Learned estimates of DFT results (not simulated directly).

Compound & Symmetry & Functional & Mean electron mass [electron masses] \\
\hline
Y$_3$Sn$_2$SbTe$_8$ & C2/m, monoclinic & ML-r2SCAN+rVV10 & 0.44 \\
tetragonal RbNdTe4 & No. 125 & ML-r²SCAN & 0.54 \\
KSrVO$_4$ & P2$_1$2$_1$2$_1$, orthorhombic & ML-r²SCAN & 9.0 \\
BaRuOsO$_6$ & P312, trigonal & ML-r²SCAN & 4.8 \\
RbAgThBr$_6$ & P312, trigonal & ML-r2SCAN+rVV10 & 11.5 \\
Gd$_3$Zr$_4$AlO$_{14}$ & Amm2, orthorhombic & ML-r²SCAN & 1.74 \\
ScGaO$_3$ & P6$_3$/mmc, hexagonal & ML-r2SCAN+rVV10, without spin-orbit coupling, over all directions & 0.44 \\
K$_{12}$ZrTi$_2$Mo$_{12}$O$_{48}$ & P-1, triclinic & ML-r²SCAN & 23.2 \\
Tl2TiCl6 & Fm-3m & ML-r2SCAN+rVV10 & 2.8 \\
RbGdZnSe$_3$ & Cmcm, orthorhombic & ML-r2SCAN+rVV10 & 1.97 \\
Li3Si2GeSbSe3S4 & P21 & ML-r²SCAN & 0.75 \\
Zn$_4$BaSe$_5$ & I4/m, tetragonal & ML-r2SCAN+rVV10 & 0.244 \\